Machine-learning estimates, not calculations

Cr3C2(001) [Pnma]/MoO2(010) [P21/c]
functional: ML-predicted r2SCAN+rVV10
ideal work of separation: 2.94 J/m²

YNi2(111) [Fd-3m]/RhF3(0001) [R-3c]
functional: ML-predicted r2SCAN+rVV10
remark: this method failed a lab check: work of separation
ideal work of separation: 6.02 J/m²

Ba4As2O(101) [I4/mmm]/CuBS2(103) [I-42d]
functional: ML-predicted r2SCAN+rVV10
ideal work of separation: 1.27 J/m²

Pm-3m SrMnO3(100) on P-1 HfZrO4(001) [baddeleyite (001)]
functional: ML-predicted r2SCAN+rVV10
ideal work of separation: 2.41 J/m²

NbGe2(0001) [P6222]/TaS2(0001) [P63/mmc]
functional: ML-predicted r2SCAN+rVV10
ideal work of separation: 1.32 J/m²

CaTi2O4(021) [Cmcm]/Te(10-10) [P3121]
functional: ML-predicted r2SCAN+rVV10
remark: this method failed a lab check: work of separation
ideal work of separation: 2.11 J/m²

PbS(110) [Fm-3m]/Th3P4(110) [I-43d]
functional: ML-predicted r2SCAN+rVV10
ideal work of separation: 1.28 J/m²

Fe(100) [Im-3m]/Zr5Al3C(0001) [P63/mcm]
functional: ML-predicted r2SCAN+rVV10
ideal work of separation: 3.83 J/m²